Approximate values from a learned model for possibly hypothetical materials (not simulated directly).

formula & symmetry & system & method & result \\
\hline
Al6 Fe1 & Cmcm, No. 63 & Al–Fe exchange defect, charge: 0 & ML-r²SCAN & ΔE for site exchange of a nearby atom pair 1.58 eV \\
Au3 Pd4 Sc1 & I4/mmm, No. 139 & - & ML-r²SCAN & B_0 162 GPa \\